Throughout this document, values are a machine-learned model's estimates of what the named functional would produce, not calculations or measurements. Some random noise has been added.

For the interface segregation energy (referenced to the dopant inside the semiconductor, negative if the best interface site attracts it) for Se on the Si sublattice at the interface of Si(001) with an overlayer of amorphous SiO2 (remark: an idealized interface; a learned potential made the glass), the ML-r2SCAN value is about -1.29 eV.
The ML-r2SCAN data give the segregation energy (negative when the best interface site is more stable than a site inside the semiconductor) for interstitial Sc at the plane of contact between ScGa2 and SiGe(001) (remark: an idealized interface) as -2.1 eV.
The short answer is that the ML-r2SCAN segregation energy (best interface site versus semiconductor bulk, negative values favour pile-up) for the Au interstitial at the interface between amorphous La0.6Al0.4O1.5 and Ge(001) (remark: an idealized interface; a learned potential made the glass) is about -2.24 eV.
Note on the In (body-centred tetragonal)/Ge(110) heterointerface hosting the Al_Ge substitutional defect (remark: an idealized interface): interface segregation energy with ML-r2SCAN is about -0.3 eV.
Applied to Ge on the Si sublattice sitting between the amorphous Y0.8Al0.2O1.5 film and the Si(001) surface (remark: an idealized interface; a learned potential made the glass), ML-r2SCAN gives the best-site segregation energy (interface minus semiconductor interior) as -0.1 eV.
Within the ML-r2SCAN approximation, the segregation energy per atom (most stable interface position minus a position inside the semiconductor) for Be occupying one Si site at the buried interface of amorphous SiO1.22N0.52-covered SiGe(001) (remark: an idealized interface; a learned potential made the glass) takes the value -0.4 eV.
The ML-r2SCAN value of the dopant segregation energy (positive if the dopant prefers the semiconductor interior to every interface site) for the Au_i defect at the buried interface of Ni3Ge-covered Si(110) (remark: an idealized interface) is -3.0 eV.
ML-r2SCAN segregation energy (best interface site versus semiconductor bulk, negative values favour pile-up) for an interstitial Cr atom at an interface site in the Pb/Si(111) stack (remark: an idealized interface): -0.4 eV.
System: the V3Sn/Si(110) interface with interstitial Pd (remark: an idealized interface); functional: ML-r2SCAN; segregation energy (dopant energy at the best interface site minus that inside the semiconductor): about -2.0 eV.
For reference, the ML-r2SCAN segregation energy for an interstitial Sc atom at an interface site in the Ni3Ge/Si(111) stack (remark: an idealized interface) is -2.17 eV.
Note on a single Bi atom replacing Si at the interface of Si(111) with an overlayer of HfH2 (remark: an idealized interface): interfacial dopant segregation energy with ML-r2SCAN is -1.2 eV.
